ML estimates.

- trigonal BaCu3Ge2 (space group P31): ML-DFT-r2SCAN plasma frequency along the direction where it is highest 3.36 eV
- ThCo2 (space group P63/mmc): ML-DFT-r2SCAN shear wave velocity 1.65 km s⁻¹
- monoclinic Eu(SeO3)F (space group C2): ML-DFT-r2SCAN saturation magnetization 0.783 T
- CaRhAl (space group Imm2): ML-DFT-r2SCAN Poisson ratio 0.309
- NaNi2H3Se2O10 (space group P-1): ML-r2SCAN+U paramagnetic Curie–Weiss temperature -17 K
- junction between GaSb0.625As0.375 and Ga0.375In0.625As, pseudomorphic on InP(001): ML-HSE06 with spin–orbit coupling estimated band gap of the first layer 0.66 eV
- tetragonal BaCu9Zn4 (space group I4/mcm): ML-DFT-r2SCAN elastic constant C66 33.6 GPa
- tetragonal In2SnTe (space group I-42d): ML-r2SCAN+rVV10 and r2SCAN electron polaron stabilization energy 0 meV